# Estimates from a network trained on simulations for materials that may not exist (not first-principles results)

[ML-r²SCAN+rVV10] cubic Cu3NbS4(100) covered by fluorite CaF2(111): interface dipole = -0.05 eV
[ML-r²SCAN+rVV10] hexagonal Sc2O2S(0001) covered by hexagonal Hf(10-11): interface dipole = 0.95 eV
[ML-r²SCAN+rVV10] tetragonal SrHBr(001) covered by cubic ZnSe(100): interface dipole = 0.38 eV
[ML-r²SCAN+rVV10] rhombohedral B6P(10-11) covered by rock-salt LiF(100): interface dipole = -0.67 eV
[ML-r²SCAN+rVV10] Cmc21 Cs2S3(110) on Pnma YCuS2(001): interface dipole = -1.59 eV
[ML-r²SCAN+rVV10] tetragonal ZnF2(100) covered by cubic CoSi2(111): interface dipole = -0.33 eV
[ML-r²SCAN+rVV10] cubic ZnGa2O4(100) covered by emplectite BiCuS2(001), coincidence cell 2: interface dipole = -0.49 eV
[ML-r²SCAN+rVV10] rhombohedral Sb2Te3(0001) covered by hexagonal MoN(10-10): interface dipole = 0.05 eV
[ML-r²SCAN+rVV10] cubic SrO(100) covered by cubic GeTe(100): interface dipole = 1.97 eV
[ML-r²SCAN+rVV10] SnSe(100) [Pnma] covered by orthorhombic Si2N2O(110): interface dipole = 1.08 eV
[ML-r²SCAN+rVV10] rhombohedral Ge4As2Te7(0001) covered by rock-salt PaAs(100): interface dipole = -1.05 eV
[ML-r²SCAN+rVV10] rhombohedral KYS2(10-14) covered by hexagonal perovskite Ba5Nb4O15(0001), coincidence cell 2: interface dipole = -1.89 eV
[ML-r²SCAN+rVV10] monoclinic ZnV2O6(201) covered by hexagonal MoS2(0001): interface dipole = -0.33 eV
[ML-r²SCAN+rVV10] P6/mmm YSi2(11-20) on P3221 CaIr2P2(0001): interface dipole = -0.44 eV
[ML-r²SCAN+rVV10] orthorhombic InOF(011) covered by cubic Li2AgSb(110): interface dipole = -0.57 eV
[ML-r²SCAN+rVV10] monoclinic TaON(111) covered by rhombohedral CuAlO2(01-12): interface dipole = -0.29 eV
[ML-r²SCAN+rVV10] spinel ZnRh2O4(100) covered by NiAs-type RhTe(10-10): interface dipole = -0.71 eV
[ML-r²SCAN+rVV10] tetragonal HfO2(100) covered by orthorhombic Pd3Te2(010), coincidence cell 2: interface dipole = 0.73 eV
[ML-r²SCAN+rVV10] perovskite NdScO3(001) covered by β-Zr2N2S(0001): interface dipole = 1.04 eV
[ML-r²SCAN+rVV10] F-43m GaAs(100) on Cmcm SnSe(010): interface dipole = 0.67 eV
[ML-r²SCAN+rVV10] paraelectric BaAl2O4(0001) covered by aragonite-type LaBO3(011): interface dipole = -1.10 eV
[ML-r²SCAN+rVV10] Fd-3m C(111) on P3121 AlPO4(0001): interface dipole = -1.13 eV
[ML-r²SCAN+rVV10] rhombohedral KLaS2(10-14) covered by rock-salt NaI(100): interface dipole = 0.41 eV
[ML-r²SCAN+rVV10] rock-salt MgO(100) covered by tetragonal ThOSe(001): interface dipole = 0.19 eV
[ML-r²SCAN+rVV10] Pm-3m FeCo(110) on I-42d AgAlTe2(103), fit 4: interface dipole = 0.16 eV
[ML-r²SCAN+rVV10] tetragonal InGaSb2(001) [zincblende (100)] covered by perovskite LaLuO3(100): interface dipole = -1.20 eV
[ML-r²SCAN+rVV10] Im-3m Cr(111) on Fdd2 TiP2S6(100): interface dipole = -1.76 eV
[ML-r²SCAN+rVV10] tetragonal SnF4(001) covered by cubic SrTiO3(100): interface dipole = -1.25 eV
[ML-r²SCAN+rVV10] orthorhombic Ta3N5(001) covered by fcc Al(111): interface dipole = 0.78 eV
[ML-r²SCAN+rVV10] orthorhombic Sr3GeO(010) covered by monoclinic ZnV2O6(001): interface dipole = 2.39 eV
[ML-r²SCAN+rVV10] I-42m Cu2ZnGeSe4(101) on F-43m ZnTe(110), fit 2: interface dipole = 0.29 eV
[ML-r²SCAN+rVV10] pyroxene-type BiGaO3(100) covered by cubic Li3Sb(111): interface dipole = -0.38 eV